Estimated by a model fitted to DFT

[estimated HSE] 4H-SiC, complex formed by a fluorine atom occupying a carbon lattice site and an antimony atom occupying a carbon lattice site: E_b (energy released on pairing) for F_C⁻ + Sb_C⁺ ⇌ (F_C–Sb_C)⁰ = 2.09 eV
[ML-predicted HSE] HfO₂ [Pca2₁], complex formed by a copper atom occupying a hafnium lattice site and a scandium atom occupying a hafnium lattice site: E_b (energy released on pairing) for Cu_Hf²⁻ + Sc_Hf⁻ ⇌ (Cu_Hf–Sc_Hf)³⁻ = -0.1 eV
[ML-estimated HSE] α-quartz SiO2 [P3221], P on Si's site next to interstitial Cu: E_b (energy released on pairing) for p-type limit, E_F = E_v = -2.03 eV
[surrogate HSE] β-Ga₂O₃ [C2/m], complex formed by a calcium atom occupying a gallium lattice site and a tin atom occupying a gallium lattice site: E_b (energy released on pairing) for neutral pair from neutral constituents = 3.84 eV